Estimates, from a fitted model

Each compound, then its ML-estimated highest phonon frequency [wavenumbers]
Tl2S3 (dithallium trisulfide), 386
Ta4SnGe2Se12, 291
LiYC2 [#131], 1309
GdFeS3, 366
Li2SiF6, 772
CsZn4BW2N8, 1228
Fe6SiBi10O26, 800
SrSeS4, 452
YSb0.4As0.6O4 [#141], 886
CeBrN [#59], 612
AgSb(VO4)2 [C2/m], 950
HfS5, 516
Ba4GeN4, 675
WTeO4, 886
GdCd3P3, 294
Mg3GaAs3 [Pnma], 317